Estimates for ideal, clean interfaces

ML-estimated r2SCAN+rVV10 predicts that IrO2 (101) [P4_2/mnm] on top of InPS4 (100) [I-4] (remark: this method failed a lab check: work of separation) has an interface separation energy of 0.99 J m⁻².
ML-estimated r2SCAN+rVV10 predicts that Pnma PtGe(001) on I-42d ZnSnP2(100) (remark: this method failed a lab check: work of separation) has an interface separation energy of 1.42 J m⁻².
ML-estimated r2SCAN+rVV10 gives Co (100) [Fm-3m] on top of Ni3Sn4 (20-1) [C2/m] an interface separation energy of 2.97 J m⁻².
ML-estimated r2SCAN+rVV10 gives I4/mmm Y2BiO2(001) on P63/mmc PtSn(10-11) an interface separation energy of 2.82 J m⁻².
ML-estimated r2SCAN+rVV10 predicts that CsN3 (100) [I4/mcm] on top of AlGaN2 (110) [Pmc2_1] [wurtzite (10-10)] has an interface separation energy of 0.89 J m⁻².
ML-estimated r2SCAN+rVV10 gives P-62m TaN(10-11) on Fm-3m LaMg3(100) an interface separation energy of 2.52 J m⁻².
ML-estimated r2SCAN+rVV10 predicts that Fm-3m Ca(111) on Fd-3m HfMo2(110) has an interface separation energy of 2.23 J m⁻².
ML-estimated r2SCAN+rVV10 gives Ru (10-10) [P6_3/mmc] on top of LiPb (11-20) [R-3m] an interface separation energy of 2.66 J m⁻².
ML-estimated r2SCAN+rVV10 gives KTaO3 (100) [Pm-3m] on top of KF (100) [Fm-3m] an interface separation energy of 0.33 J m⁻².
ML-estimated r2SCAN+rVV10 predicts that a Pb (001)/NaF (110) stack (remark: this method failed a lab check: a work of adhesion's change between two substrates) has a work of interfacial separation per unit area of 0.31 J m⁻².
ML-estimated r2SCAN+rVV10 predicts that P63/mmc Ru(10-10) on R-3m KYS2(10-14) (remark: this method failed a lab check: work of separation) has an interface separation energy of 2 J m⁻².
ML-estimated r2SCAN+rVV10 gives Cmce KO(010) on R-3m NaLuS2(0001) an interface separation energy of 0.9 J m⁻².
ML-estimated r2SCAN+rVV10 predicts that Fm-3m Co(100) on Pnma BaBr2(100) (remark: this method failed a lab check: work of separation) has an interface separation energy of 0.74 J m⁻².
ML-estimated r2SCAN+rVV10 predicts that LaNi2 (100) [Fd-3m] on top of NiGe (101) [Pnma] has an interface separation energy of 2.91 J m⁻².
ML-estimated r2SCAN+rVV10 gives P4/mmm PdHg(110) on F-43m CuI(111)A (remark: this method failed a lab check: work of separation) an interface separation energy of 0.71 J m⁻².
ML-estimated r2SCAN+rVV10 gives SrPd5 (10-10) [P6/mmm] on top of AgScO2 (0001) [R-3m] (remark: this method failed a lab check: work of separation) an interface separation energy of 2.24 J m⁻².